La2YWO3N3 (20-1) (P2_1) (from the bulk band edges) was studied in ML-r²SCAN, where its valence band maximum below the vacuum level equals 4.7 eV.

gallium monoxide (110) (Imm2) (from the bulk band edges) was studied in ML-HSE06, where its valence band maximum below the vacuum level equals 6.2 eV.

Ba2TeSeBr6Cl6 (0001) (P31m) (from the bulk band edges) was studied in ML-r²SCAN, where its valence band maximum below the vacuum level equals 6.8 eV.

Within ML-HSE06, CsNdS2 (10-14) (R-3m) (from the bulk band edges) (remark: 4f levels left out) is found to have a valence band maximum below the vacuum level of 5.0 eV.

Within ML-HSE06, barium fluoride (110) (Pbcn) (from the bulk band edges) is found to have a valence band maximum below the vacuum level of 8.1 eV.

Within ML-HSE06, SbFeO3 (010) (Pnma) (from the bulk band edges) is found to have a valence band maximum below the vacuum level of 5.7 eV.

Within ML-HSE06, potassium hypochromate (101) (Fmm2) (from the bulk band edges) is found to have a valence band maximum below the vacuum level of 3.5 eV.

Within ML-HSE06, Cs5Ac5W6S4O35 (110) (Pmn2_1) (from the bulk band edges) is found to have a valence band maximum below the vacuum level of 5.2 eV.

Within ML-HSE06, ScPtP (100) (F-43m) (from the bulk band edges) is found to have a valence band maximum below the vacuum level of 4.2 eV.

Within ML-r²SCAN+U, Ca2NiWO6 (112) (C2/m) (from the bulk band edges) is found to have a valence band maximum below the vacuum level of 6.9 eV.

Within ML-r²SCAN+rVV10, Hg3Se2Cl2 (100) (I2_13) (from the bulk band edges) is found to have a valence band maximum below the vacuum level of 6.8 eV.

Within ML-r²SCAN+rVV10, potassium hexachloropalladate (331) (Fm-3m) (from the bulk band edges) is found to have a valence band maximum below the vacuum level of 7.5 eV.

cesium monoantimonide (001) (P2_1/c) (from the bulk band edges) was studied in ML-HSE06, where its valence band maximum below the vacuum level equals 2.3 eV.

Within ML-r²SCAN+rVV10, CaInAgSe3 (001) (Cmcm) (from the bulk band edges) is found to have a valence band maximum below the vacuum level of 5.5 eV.

Within ML-HSE06, the (100) surface of Ca4Al2Sn2O11 (C2) (from the bulk band edges) is found to have a valence band maximum below the vacuum level of 7.2 eV.

cadmium germanium phosphide (110) (I-42d) (from the bulk band edges) was studied in ML-r²SCAN, where its valence band maximum below the vacuum level equals 5.4 eV.

Within ML-HSE06, BaSi6N8 (001) (Imm2) (from the bulk band edges) is found to have a valence band maximum below the vacuum level of 5.5 eV.

RaMnSbF (001) (P4/nmm) (from the bulk band edges) was studied in ML-HSE06, where its valence band maximum below the vacuum level equals 3.2 eV.

Within ML-r²SCAN, Sr2PdIrO6 (100) (C2/m) (from the bulk band edges) is found to have a valence band maximum below the vacuum level of 2.2 eV.

Within ML-r²SCAN, LaGaOSe2 (120) (Pca2_1) (from the bulk band edges) is found to have a valence band maximum below the vacuum level of 5.5 eV.

Mg3Al10GeO20 (010) (C2/m) (from the bulk band edges) was studied in ML-r²SCAN, where its valence band maximum below the vacuum level equals 7.2 eV.

Within ML-r²SCAN, Ba2CaO3 (10-11) (P-3m1) (from the bulk band edges) is found to have a valence band maximum below the vacuum level of 3.1 eV.

Within ML-r²SCAN, the (310) surface of Ce4NTe3Cl3 (Cmc21) (from the bulk band edges) is found to have a valence band maximum below the vacuum level of 4.3 eV.

Sr3MgRu2O9 (0001) (P6_3/mmc) (from the bulk band edges) was studied in ML-HSE06, where its valence band maximum below the vacuum level equals 4.9 eV.

LiMgSb (311) (F-43m) (from the bulk band edges) was studied in ML-r²SCAN+rVV10, where its valence band maximum below the vacuum level equals 4.3 eV.

The (101) surface of FrSr2Ta3O10 (P4/mmm) (from the bulk band edges) was studied in ML-HSE06, where its valence band maximum below the vacuum level equals 6.6 eV.

Within ML-HSE06, strontium nickelate (11-20) (P6_3mc) (from the bulk band edges) is found to have a valence band maximum below the vacuum level of 7.4 eV.

Within ML-r²SCAN, InHfTaO6 (10-12) (P-31c) (from the bulk band edges) is found to have a valence band maximum below the vacuum level of 7.8 eV.

Within ML-HSE06, LuV3O9 (010) (P2_1/m) (from the bulk band edges) is found to have a valence band maximum below the vacuum level of 9.3 eV.

BiBS3O12 (11-1) (C2/c) (from the bulk band edges) was studied in ML-HSE06, where its valence band maximum below the vacuum level equals 10.0 eV.

Hf2Co(PO4)2 (010) (P2_1/c) (from the bulk band edges) was studied in ML-r²SCAN+U, where its valence band maximum below the vacuum level equals 6.3 eV.

Within ML-r²SCAN, PdTa2O6 (10-12) (P-31m) (from the bulk band edges) is found to have a valence band maximum below the vacuum level of 7.0 eV.